Machine-learning estimates, not calculations

compound; space group; system; theory; remark; result
monoclinic HfO2; P21/c; B on Hf's site next to interstitial N; ML-predicted DFT-HSE06; shallow levels aren't counted; charge-state transition level (4+/2+) under the CBM 5.09 eV
cubic scandia; No. 206; sodium in an interstitial position adjacent to zirconium substituting for scandium (Na(i)–Zr(Sc)); ML-estimated DFT-HSE06; shallow levels aren't counted; charge-state transition level (0/−) under the CBM 0.04 eV
monoclinic gallium(III) oxide; -; zirconium substituting for gallium adjacent to molybdenum substituting for gallium (Zr(Ga)–Mo(Ga)); ML-DFT-HSE06; shallow levels aren't counted; charge-state transition level (3+/2+) under the CBM 2.48 eV
wurtzite gallium nitride; No. 186; lithium in an interstitial position adjacent to carbon in an interstitial position (Li(i)–C(i)); surrogate DFT-HSE06; shallow levels aren't counted; charge-state transition level (3+/2+) under the CBM 2.57 eV
HfZrO4 (HZO); No. 7; lithium in an interstitial position adjacent to beryllium substituting for zirconium (Li(i)–Be(Zr)), an ordered alloy; estimated DFT-HSE06; shallow levels aren't counted; charge-state transition level (+/−) under the CBM 4.44 eV
alpha-Al2O3; R-3c; Be on Al's site next to Sr on Al's site; ML-predicted DFT-HSE06; shallow levels aren't counted; charge-state transition level (0/−) under the CBM 6.53 eV
sinoite (disilicon dinitride oxide); -; phosphorus substituting for oxygen adjacent to boron substituting for silicon (P(O)–B(Si)); ML-DFT-HSE06; shallow levels aren't counted; charge-state transition level (4+/3+) under the CBM 6.53 eV
CuAu-I ordered GaInAs2; -; manganese in an interstitial position adjacent to tin substituting for indium (Mn(i)–Sn(In)), an ordered alloy; surrogate DFT-HSE06; shallow levels aren't counted; charge-state transition level (2+/+) under the CBM 0.42 eV
β-silicon nitride; -; beryllium substituting for silicon adjacent to arsenic substituting for silicon (Be(Si)–As(Si)); ML-predicted DFT-HSE06; shallow levels aren't counted; charge-state transition level (−/3−) under the CBM 1.19 eV
zircon-type hafnium silicate; -; vanadium in an interstitial position adjacent to magnesium substituting for silicon; ML-estimated DFT-HSE06; shallow levels aren't counted; charge-state transition level (+/0) under the CBM 3.91 eV
zincblende gallium phosphide; -; nickel in an interstitial position adjacent to barium substituting for gallium (Ni(i)–Ba(Ga)); surrogate DFT-HSE06; shallow levels aren't counted; charge-state transition level (0/−) under the CBM 1.27 eV
wurtzite AlN; P63mc; Ba on Al's site next to Ti on Al's site; surrogate DFT-HSE06; shallow levels aren't counted; charge-state transition level (+/0) under the CBM 4.5 eV